Approximate values from a learned model (not simulated directly)

Crystal	Method	Remark	Mass per unit volume [g/cm³]
Al2O3–SiO2–B2O3 glass (53.2 mol% Al2O3, 41.3 mol% SiO2, 5.6 mol% B2O3)	ML-r2SCAN+rVV10	a learned potential made the glass	2.82
amorphous Si53Ni47 oxide	ML-r2SCAN+rVV10	a learned potential made the glass	3.24
amorphous B44Mg33Bi23 oxide	ML-r2SCAN+rVV10	a learned potential made the glass	4.75
SiO2–WO3–B2O3 glass (83.2 mol% SiO2, 11.6 mol% WO3, 5.3 mol% B2O3)	ML-r2SCAN+rVV10	a learned potential made the glass	2.72